Surrogate-model predictions

formula; symmetry; case; functional; result
baddeleyite-type hafnium oxide; -; P–H complex (P_O–H_i); surrogate HSE06; E_bind (P_O^{•••••} + H_i^{•} -> (P_O-H_i)^{••••••}, energy released on pairing) -0.64 eV
3C-SiC; F-43m; B on C's site next to interstitial Cl; ML-predicted HSE06; E_bind (B_C′ + Cl_i^{•} -> (B_C-Cl_i)^{×}, energy released on pairing) 1.59 eV